According to ML-DFT-r2SCAN, tungsten diboride deposited on zinc telluride (110) has an energy per unit interface area of 1.9 J m⁻².
At the ML-DFT-r2SCAN level, Tl on Ga2AsSb(001) shows an energy per unit interface area of 0.5 J m⁻².
At the ML-DFT-r2SCAN level, NbCr₂ deposited on 4H-SiC(0001) shows an energy per unit interface area of 1.8 J m⁻².
At the ML-DFT-r2SCAN level, osmium dioxide deposited on zinc oxide (101̄0) shows an energy per unit interface area of 0.9 J m⁻².